A fitted model's guesses for real and hypothetical materials (not simulated directly).

[ML-r2SCAN] Ca3NbO5 (No. 2): mean lattice thermal conductivity with one isotope of each element at 300 K by the Boltzmann equation in r2SCAN = 4.6 W/(m K)
[ML-r2SCAN+rVV10] Ag2ZnGeS4 (I-4): mean lattice thermal conductivity with one isotope of each element at 300 K by the Boltzmann equation in r2SCAN = 0.67 W/(m K)
[ML-r2SCAN] SrAu2O4 (No. 88), at 300 K: isotopically pure lattice thermal conductivity = 15.7 W/(m K)
[ML-r2SCAN] Ho3Tm2Ag2SbS11 (No. 4), at 300 K: isotopically pure lattice thermal conductivity = 0.91 W/(m K)
[ML-r2SCAN+rVV10] Ba2CeUS6 (No. 14), at 300 K: isotopically pure lattice thermal conductivity = 1.35 W/(m K)
[ML-r2SCAN] lithium metaborate (LiBO2) (No. 167), at 300 K: isotopically pure lattice thermal conductivity = 5.3 W/(m K)
[ML-r2SCAN] SrTi4O9 (No. 59), temperature: 300: mean lattice thermal conductivity with one isotope of each element at 300 K by the Boltzmann equation in r2SCAN = 2.65 W/(m K)
[ML-r2SCAN+rVV10] CdAl2GeP4 (No. 31), temperature: 300: mean lattice thermal conductivity with one isotope of each element at 300 K by the Boltzmann equation in r2SCAN = 20.7 W/(m K)
[ML-r2SCAN+rVV10] Zn10Cd5Te6S9 (No. 35): mean lattice thermal conductivity with one isotope of each element at 300 K by the Boltzmann equation in r2SCAN = 4.7 W/(m K)
[ML-r2SCAN] CaNbWTe4 (No. 57), temperature: 300: mean lattice thermal conductivity with one isotope of each element at 300 K by the Boltzmann equation in r2SCAN = 2.72 W/(m K)
[ML-r2SCAN] TiGe2O6 (P-31m): mean lattice thermal conductivity with one isotope of each element at 300 K by the Boltzmann equation in r2SCAN = 17.4 W/(m K)
[ML-r2SCAN] V2Ni3GeSe4O14 (No. 165): mean lattice thermal conductivity with one isotope of each element at 300 K by the Boltzmann equation in r2SCAN = 5.6 W/(m K)
[ML-r2SCAN] Ca2LaBiTeO9 (No. 14): mean lattice thermal conductivity with one isotope of each element at 300 K by the Boltzmann equation in r2SCAN = 2.57 W/(m K)
[ML-r2SCAN] CoBi8Pt6O25 (No. 227), at 300 K: isotopically pure lattice thermal conductivity = 3.9 W/(m K)
[ML-r2SCAN] CuYO2 (No. 119), temperature: 300: mean lattice thermal conductivity with one isotope of each element at 300 K by the Boltzmann equation in r2SCAN = 17.3 W/(m K)
[ML-r2SCAN] Mg2Zn3TeS4 (No. 72): mean lattice thermal conductivity with one isotope of each element at 300 K by the Boltzmann equation in r2SCAN = 6.4 W/(m K)
[ML-r2SCAN+U] Gd2Mn2Fe3Pd3O16 (P-1), at 300 K: isotopically pure lattice thermal conductivity = 5.7 W/(m K)
[ML-r2SCAN] CdFeTe2 (I-42d): mean lattice thermal conductivity with one isotope of each element at 300 K by the Boltzmann equation in r2SCAN = 4.9 W/(m K)
[ML-r2SCAN] LiAlW2Ge3N8 (No. 8), temperature: 300: mean lattice thermal conductivity with one isotope of each element at 300 K by the Boltzmann equation in r2SCAN = 85 W/(m K)
[ML-r2SCAN] Cd2Hg4Se3S3 (No. 13): mean lattice thermal conductivity with one isotope of each element at 300 K by the Boltzmann equation in r2SCAN = 0.45 W/(m K)
[ML-r2SCAN] Mg3NpZn6O12 (Cm): mean lattice thermal conductivity with one isotope of each element at 300 K by the Boltzmann equation in r2SCAN = 11.6 W/(m K)
[ML-r2SCAN] TiSn7Ge16O48 (C2), at 300 K: isotopically pure lattice thermal conductivity = 10.4 W/(m K)
[ML-r2SCAN] Ag6Ge4Sn6P12S (No. 217), temperature: 300: mean lattice thermal conductivity with one isotope of each element at 300 K by the Boltzmann equation in r2SCAN = 0.56 W/(m K)
[ML-r2SCAN] ruthenium diantimonide (RuSb2) (No. 58): mean lattice thermal conductivity with one isotope of each element at 300 K by the Boltzmann equation in r2SCAN = 26.1 W/(m K)
[ML-r2SCAN] Ba11TiMn4B6O28 (No. 15), at 300 K: isotopically pure lattice thermal conductivity = 1.61 W/(m K)
[ML-r2SCAN] Mg2Ti7O16 (No. 148), at 300 K: isotopically pure lattice thermal conductivity = 4.1 W/(m K)
[ML-r2SCAN+rVV10] LiBiSe2 (No. 227), temperature: 300: mean lattice thermal conductivity with one isotope of each element at 300 K by the Boltzmann equation in r2SCAN = 0.97 W/(m K)
[ML-r2SCAN] Ba4TaNbIn2O12 (No. 33): mean lattice thermal conductivity with one isotope of each element at 300 K by the Boltzmann equation in r2SCAN = 2.73 W/(m K)
[ML-r2SCAN+U] Sc(VO)2(PO4)2 (No. 14), at 300 K: isotopically pure lattice thermal conductivity = 5.2 W/(m K)
[ML-r2SCAN+rVV10] CsHo3Te5 (No. 62), at 300 K: isotopically pure lattice thermal conductivity = 0.78 W/(m K)
[ML-r2SCAN+rVV10] Mg6As3N (No. 137): mean lattice thermal conductivity with one isotope of each element at 300 K by the Boltzmann equation in r2SCAN = 3.5 W/(m K)
[ML-r2SCAN] Ag2MgSnS4 (No. 70), at 300 K: isotopically pure lattice thermal conductivity = 0.62 W/(m K)